cesium calcium tin bromide (Cs$_{2}$CaSnBr$_{6}$) in Fm$\bar{3}$m, cubic by ML-r²SCAN shifted to the HSE06 gap+SOC -> long-wavelength index of refraction 1.91
barium tungsten oxide (Ba$_{3}$W$_{2}$O$_{9}$) in R$\bar{3}$c, rhombohedral by ML-r²SCAN shifted to the HSE06 gap -> long-wavelength index of refraction 2.03
calcium titanium oxide (CaTi$_{4}$O$_{6}$) in P31m, trigonal by ML-r²SCAN+U shifted to the HSE06 gap -> long-wavelength index of refraction 3.19
Ca$_{2}$IBr$_{3}$ in P$\bar{3}$m1, trigonal by ML-r²SCAN+rVV10 shifted to the HSE06 gap -> long-wavelength index of refraction 1.80